## In$_{0.875}$Ga$_{0.125}$As/AlSb heterojunction, pseudomorphic on InP(001)
ML-HSE06 + SOC results
remark: this method failed a lab check
E$_{c}$(AlSb) - E$_{c}$(In$_{0.875}$Ga$_{0.125}$As): 1.02 eV

## In$_{0.375}$Al$_{0.625}$P/InP$_{0.6875}$Sb$_{0.3125}$ heterojunction, pseudomorphic on InP(001)
ML-HSE06 + SOC results
remark: this method failed a lab check
E$_{c}$(InP$_{0.6875}$Sb$_{0.3125}$) - E$_{c}$(In$_{0.375}$Al$_{0.625}$P): -0.29 eV

## GaAs$_{0.6875}$P$_{0.3125}$/In$_{0.0625}$Al$_{0.9375}$As heterojunction, pseudomorphic on Al$_{0.375}$Ga$_{0.625}$As$_{0.75}$P$_{0.25}$(110)
ML-HSE06 + SOC results
remark: this method failed a lab check
E$_{c}$(In$_{0.0625}$Al$_{0.9375}$As) - E$_{c}$(GaAs$_{0.6875}$P$_{0.3125}$): -0.22 eV

## Si0.8125Ge0.1875/Si0.84375Ge0.15625 on GaAs0.4375P0.5625(001)
ML-HSE06 + SOC results
remark: this method failed a lab check
E$_{c}$(Si$_{0.84375}$Ge$_{0.15625}$) - E$_{c}$(Si$_{0.8125}$Ge$_{0.1875}$): -0.02 eV